Machine-learning estimates, not calculations

ML-r2SCAN+rVV10 predicts that the Pm-3m HoTl (110)/Pn-3m SiC2N4 (110) interface (remark: this method failed a lab check: work of separation) has an interface separation energy of 1.2 J/m2.

ML-r2SCAN+rVV10 gives Fd-3m Si(111) on F-43m YPtSb(110) an interface separation energy of 2.4 J/m2.